- HfSiS contact to 1L-GeSe: ML-r²SCAN+rVV10 unrelaxed interfacial cleavage energy 0.36 J m⁻²
- monolayer MoTe2 on Pd(100): ML-r²SCAN+rVV10 unrelaxed interfacial cleavage energy 1.71 J m⁻²
- Sc (0001) contact to 1L-arsenene: ML-r²SCAN+rVV10 unrelaxed interfacial cleavage energy 4.70 J m⁻²
- V (110) contact to 1L-SnO: ML-r²SCAN+rVV10 unrelaxed interfacial cleavage energy 1.79 J m⁻²
- Y (10-10) contact to 1L-SnSe: ML-r²SCAN+rVV10 unrelaxed interfacial cleavage energy 4.08 J m⁻²
- monolayer WSSe (S side down) on Al(100): ML-r²SCAN+rVV10 unrelaxed interfacial cleavage energy 0.39 J m⁻²
- RhTe₂ contact to 1L-h-BN: ML-r²SCAN+rVV10 unrelaxed interfacial cleavage energy 0.25 J m⁻²
- Al (100) contact to 1L-MoTe₂: ML-r²SCAN+rVV10 unrelaxed interfacial cleavage energy 0.41 J m⁻²
- monolayer GeSe on ZrSiSe: ML-r²SCAN+rVV10 unrelaxed interfacial cleavage energy 0.35 J m⁻²
- monolayer HfSe2 on Al(110): ML-r²SCAN+rVV10 unrelaxed interfacial cleavage energy 0.64 J m⁻²
- Rh (100) contact to 1L-MoSe₂: ML-r²SCAN+rVV10 unrelaxed interfacial cleavage energy 1.55 J m⁻²
- monolayer arsenene on Zn(10-10): ML-r²SCAN+rVV10 unrelaxed interfacial cleavage energy 0.41 J m⁻²